Estimated by a model fitted to DFT

Formula	Functional	Remark	Result
RbIO3(11-20) (R3m)/KErTe2(10-14) (R-3m)	surrogate r2SCAN+rVV10	-	separation work 0.56 J/m²
InGaN2(110) (Pmc21) [wurtzite (10-10)]/NaCl(100) (Fm-3m)	surrogate r2SCAN+rVV10	-	separation work 0.57 J/m²
CuZn(110) on LiAlO2(100) (γ-LiAlO2 structure)	surrogate r2SCAN+rVV10	this method failed a lab check: a work of adhesion's change between two substrates	ideal work of separation (W_sep) 0.52 J/m²
Ba2Nb5O9(001) (P4/mmm)/Mo3B2(201) (P4/mbm)	surrogate r2SCAN+rVV10	-	separation work 1.72 J/m²
film of Ag(111) on WO3(001) (monoclinic tungsten trioxide type)	surrogate r2SCAN+rVV10	this method failed a lab check: a work of adhesion's change between two substrates	ideal work of separation (W_sep) 0.66 J/m²
Au2O3(110) (Fdd2)/BN(0001) (P63/mmc)	surrogate r2SCAN+rVV10	-	separation work 0.65 J/m²
Cs2PbCl6(111) (Fm-3m)/Rb2PbCl6(111) (Fm-3m)	surrogate r2SCAN+rVV10	-	separation work 0.28 J/m²
KCl(110) (Fm-3m)/SnS(100) (Pnma)	surrogate r2SCAN+rVV10	-	separation work 0.26 J/m²
ScSb(100) (Fm-3m)/CoGe(001) (C2/m)	surrogate r2SCAN+rVV10	-	separation work 2.24 J/m²
MgB2(10-10) (P6/mmm)/Y2C(0001) (R-3m)	surrogate r2SCAN+rVV10	-	separation work 3.73 J/m²
HoTe(100) (Fm-3m)/Ti2GaC(0001) (P63/mmc)	surrogate r2SCAN+rVV10	-	separation work 2.35 J/m²
Zr5Te6(11-20) (P-3m1)/Nb(110) (Im-3m)	surrogate r2SCAN+rVV10	-	separation work 2.66 J/m²